| formula | symmetry | functional | effective mass of electrons [m_e] |
|---|---|---|---|
| N33H20 | I-4, tetragonal | ML-r²SCAN+rVV10 | 16.6 |